ML-r2SCAN meta-GGA predicts that Sn4Au3CaSr2 (P-4m2) has a D(E_F) with spin-orbit interaction of 0.399 per eV per atom.
ML-r2SCAN meta-GGA predicts that TaPdGe (P6_3mc) has a D(E_F) with spin-orbit interaction of 0.511 per eV per atom.
ML-r2SCAN meta-GGA predicts that Sr6Al16Si2Ni2Pd7 (Pm) has a D(E_F) with spin-orbit interaction of 0.361 per eV per atom.
ML-r2SCAN meta-GGA predicts that Ge3IrSi5 (Pm-3m) has a D(E_F) with spin-orbit interaction of 0.304 per eV per atom.
ML-r2SCAN+U predicts that Cr8Mn3Ce9Na9O40 (P3m1) has a D(E_F) with spin-orbit interaction of 0.289 per eV per atom.
ML-r2SCAN meta-GGA predicts that Ti2Ni2IrPtGa2 (P-4m2) has a D(E_F) with spin-orbit interaction of 0.616 per eV per atom.
ML-r2SCAN meta-GGA gives Ta10Ti8TePd4 (Cm) a D(E_F) with spin-orbit interaction of 0.85 per eV per atom.
ML-r2SCAN meta-GGA predicts that Au4Ag15In6LuLa3 (P-42m) has a D(E_F) with spin-orbit interaction of 0.406 per eV per atom.